Estimates, from a fitted model

Columns: ML-estimated C12 [GPa]; ML-estimated Young's modulus [GPa]; ML-estimated mean atomic volume [Å^3]
Ti0.97Cu0.03 is 81, 110, 17.4
Sn2Ca3K5F15 is 24.6, 47.4, 17.4
BaH2S2 is 16.6, 26.3, 21
Pm-3m Cs0.03Rb0.97CdF3 is 37.0, 66, 17.0
Cu0.8Au0.2 is 127, 132, 12.8
LaSbO4 (lanthanum orthoantimonate) is 69, 128, 14.3
GdSbO4 is 73, 162, 13.1
AlHO is 56, 128, 10.3
IrNi5Ce is 139, 203, 13.8
ScNa4Br7 is 12.2, 21.9, 29
La4Cs3O15Cl3 is 28.0, 45.9, 18.5
Fe2NdB2C is 110, 227, 11.4
In5NiSr is 34.4, 75, 24
Fm-3m B0.9977Au0.0023 is 93, 460, 7.5
MgBrF is 32.2, 59, 18.7
W3ZnMnO8 is 139, 175, 11.3
Zr0.11Pt0.89 is 193, 236, 15.5
Fm-3m Pt0.57Ir0.43 is 244, 325, 14.7
Mn0.665Co0.285S is 47.2, 74, 18.6
Co3V2ZnH2O10 is 82, 115, 10.7
La3Cs3Sb4 is 15.8, 30.6, 42
ZnLi2O2 is 55, 139, 9.7
ScCsTe2 is 17.4, 44.0, 36
DyI7Te is 6.9, 16.5, 43
CaBr2O6 is 19.3, 44.0, 15.4
Er3.6CoMg1.4 is 32.3, 67, 25
Ti1.1Ni0.9 is 106, 165, 13.9
R-3m Pb2SI2 is 14.9, 27.5, 35
RbCaBr3 (rubidium calcium bromide) is 9.8, 23.3, 35
MoC (molybdenum monocarbide) is 225, 546, 10.3
V0.91Li0.09 is 100, 114, 14.0
Ti0.67S0.33 is 90, 217, 14.8